Properties predicted by machine learning for possibly hypothetical materials (not first-principles results).

[ML-r2SCAN+rVV10] Cu2BeGeSe4 in Pmn2_1 (remark: without LO-TO splitting): highest-frequency Γ mode without LO–TO splitting = 485 cm^-1
[ML-r2SCAN+rVV10] Ti4Sn4BTe4As in Cmmm, (100) facet: surface energy σ = 0.43 J m-2
[ML-r2SCAN+rVV10] InAlS3 in Cmc2_1, at T = 300 K: kL (no isotope scattering) = 5.3 W/(m·K)
[ML-r2SCAN with HSE06 band edges] gallium nitride (0001) covered by Zr2Ga (remark: this method failed a lab check): electron barrier height = 0.58 eV